Properties predicted by machine learning for materials that may not exist (not simulated directly):

[ML-r2SCANh] InAl2N3 in Cm: energy of formation = -1.1 eV per atom
[ML-DFT-r2SCAN] monoclinic InSc3Y3BaO in Cm, No. 8, (001) face: work function = 2.3 eV
[ML-r2SCAN+rVV10 with HSE06 band edges] rock salt-structured CaO(110) covered by Pt3Sn(111): electron barrier = 2.5 eV
[ML-DFT-r2SCAN] triclinic Mg4Sb2O9 in P-1, No. 2 (remark: without LO-TO splitting): top optical phonon = 759 cm⁻¹
[ML-DFT-PBEsol] trigonal Ni3Mg2La3LiAs6 in P31m, No. 157: estimated band gap = 0.0 eV
[ML-r2SCAN+rVV10] rutile-structured OsO2(110) covered by Ag(001) (remark: this method failed a lab check): work of separation = 1.5 J/m²
[ML-DFT-r2SCAN] Ta6WN7 in P-6: bulk modulus = 360 GPa
[ML-r2SCAN with HSE06 band edges] HfC on Si(110), with segregated P (remark: this method failed a lab check): electron barrier = 0.3 eV
[ML-r2SCAN+rVV10] amorphous Co53Al47 oxide (remark: a learned potential made the glass): density = 4.4 g/cm³
[ML-r2SCAN+U and HSE06] ZnFeSi4O10 in P21212: static permittivity = 5.0
[ML-r2SCAN with HSE06 band edges] RhIn on GaN(0001) (remark: this method failed a lab check): electron barrier = 0.8 eV
[ML-r2SCAN+rVV10 with HSE06 band edges] orthorhombic perovskite-structured NaTaO3(010) covered by Pt3Sn(111): electron barrier = 0.9 eV